Estimates, from a fitted model

# ML-estimated bandgap [eV]; ML-estimated formation enthalpy [eV atom⁻¹]; ML-estimated high-frequency permittivity; ML-estimated average volume per atom [Å^3]; ML-estimated Debye temperature θ_D [K]
Zn2Dy0.98Ho0.02NbO6, 3.7, -2.76, 4.39, 11.90, 440
Te3O, 0.9, -0.38, 14.9, 26.6, 170
K0.1Na0.9CdIn2P3O12, 4.4, -2.34, 2.80, 12.84, 440
potassium magnesium oxide K6MgO4 (P63mc, No. 186), 3.3, -1.63, 2.80, 18.97, 330
SnKAsO5, 3.9, -1.88, 2.97, 14.90, 380
zirconium tin telluride ZrSnTe4, 0.36, -0.65, 13.9, 31.0, 170
cesium dysprosium lithium telluride Cs2DyLi3Te4, 2.5, -1.36, 4.85, 33.4, 160
GaWN3 (R3c), 1.9, -0.31, 8.1, 11.57, 410